Within ML-r²SCAN+rVV10, CaCl6Pu (R-3, no. 148) is found to have an electron effective mass of 22.1 electron masses.
Within ML-r²SCAN, Pd2Ga/Ga2AsSb(110) is found to have an interface energy of 0.58 J/m².